Estimates from a network trained on simulations for known or invented materials (not first-principles results).

1. CeTl2Cu2Si2PbO8 (Pc): ML-r2SCAN+U and HSE06 ion-clamped dielectric constant 4.45
2. Ag2ZnHfS4 (Pmn21): ML-DFT-HSE06 ion-clamped dielectric constant 5.55
3. AgErS2 (R-3m): ML-DFT-r2SCAN ion-clamped dielectric constant (r²SCAN) 6.23
4. AcI3 (P63/m): ML-DFT-HSE06 ion-clamped dielectric constant 4.48